Predictions of a model fitted to DFT for known or invented materials

Calculations on C30H38O6 [P-1] with ML-r²SCAN+rVV10 yield an average electron effective mass of 9 m0.